Predictions of a model fitted to DFT for possibly hypothetical materials (not simulated directly):

Q: What does ML-r²SCAN give for Sc3Fe2Co4B3Pd3 (P1)?
A: The Re(ε) at 633 nm is 1.0.

Task: estimate the ML-r²SCAN result for Ca3Lu2Zn6Ag4 (P-43m).
Answer: Re(ε) at 633 nm -12.8

Q: What does ML-r²SCAN give for Sr2Rh4InSi (P-3m1)?
A: The Re(ε) at 633 nm is -2.7.

Task: estimate the ML-r²SCAN result for Y4GeSe3 (Cmmm).
Answer: Re(ε) at 633 nm 4.0

Q: What does ML-r²SCAN give for V4N3 (R-3m)?
A: The Re(ε) at 633 nm is -4.5.

Task: estimate the ML-r²SCAN result for Sc14Fe21Sn4Au10 (P1).
Answer: Re(ε) at 633 nm -1.0

Q: What does ML-r²SCAN give for MnBe3Cd4InAu5 (Pm)?
A: The Re(ε) at 633 nm is -13.7.

Task: estimate the ML-r²SCAN result for La2TiIr5B2 (P4/mbm).
Answer: Re(ε) at 633 nm 9.6